Surrogate-model predictions

With ML-DFT-r2SCAN, we obtain for GeCoSe2 (No. 187) a reflectivity at the dip of 40.6 %.
Calculations on Nb4CrRu3 (No. 123) with ML-DFT-r2SCAN yield a mass per unit volume of 9.8 g/cm³.
Calculations on SrHfAs2 (No. 160) with ML-r2SCAN+rVV10 yield an E_coh (SOC) of 4.87 eV/atom.
With ML-DFT-r2SCAN, we obtain for ZrIr6Ge3Ga (No. 187) an E_coh (SOC) of 5.76 eV/atom.
With ML-DFT-r2SCAN, we obtain for NiGaAl (No. 38) a product of resistivity and mean free path of 12.6 ×10⁻¹⁶ Ω m².
Calculations on Cs5Rb5Sn2As6 (No. 63) with ML-r2SCAN+rVV10 yield an energy offset between the first and second valence bands of 0.002 eV.
Calculations on LaPd2Si2 (No. 139) with ML-DFT-r2SCAN yield a SOC-corrected formation energy of -0.96 eV/atom.
Calculations on Cs3K2Rb5Br10 (No. 33) with ML-r2SCAN+rVV10 yield an electron density-of-states effective mass of 0.37 m0.
With ML-r2SCAN+SOC, we obtain for C14H10ClN3S (No. 12) a conduction band spin splitting parameter αc of 0.0000 eV Å.
Calculations on GeTiO2 (No. 123) with ML-DFT-r2SCAN yield an atomization energy per atom of 5.57 eV/atom.
With ML-r2SCAN+rVV10 with HSE06 band edges, we obtain for K3Sb(0001) [P6_3/mmc] grown on OsP2(101) [Pnnm] a conduction-band offset (K3Sb minus OsP2) of -0.67 eV.
With ML-DFT-r2SCAN, we obtain for FeSi3 (No. 11) a volume of 13.4 Å³/atom.
Calculations on Hf3Pd4Ge2Si2 (No. 71) with ML-DFT-r2SCAN yield an average interband ε₂ between 800 and 2500 nm of 30.8.
Calculations on HfPtAg (No. 2) with ML-DFT-r2SCAN yield an interband ε2 at 3 eV of 14.8.
With ML-DFT-r2SCAN, we obtain for LiLuO2 (No. 62) an electron polaron binding energy of 165 meV.
Calculations on CsBa2Ti2F11 (No. 139) with ML-r2SCAN+U yield an electron density-of-states effective mass of 18.3 m0.
With ML-r2SCAN+U, we obtain for CaCoF5 (No. 2) a largest local spin moment inside an integration sphere of 3.15 μ_B.
Calculations on Sr3Al2Se6 (No. 15) with ML-r2SCAN+rVV10 yield a C33 of 68 GPa.
With ML-DFT-r2SCAN, we obtain for TiCrRu6 (No. 123) an AU of 0.71.
Calculations on NiAsS3 (No. 12) with ML-r2SCAN+rVV10 and PBEsol+U yield an intensity of the strongest infrared line of 231 km/mol.
With ML-DFT-r2SCAN, we obtain for Sr2PtAuGa4 (No. 38) an E_coh (SOC) of 3.61 eV/atom.
With ML-DFT-r2SCAN, we obtain for Mg9Sn5 (No. 176) an optical absorption per unit volume of a small spherical particle in water between 700 and 1350 nm of 2.05 μm²/μm³.
Calculations on Fe4ReNi8Pd3 (Cmcm) with ML-DFT-r2SCAN yield an average phonon frequency ⟨ω⟩ of 187 cm⁻¹.
With ML-r2SCAN+rVV10, we obtain for C2H6TeSBr4 (No. 2) an estimated lowest direct bandgap including spin-orbit interaction of 2.06 eV.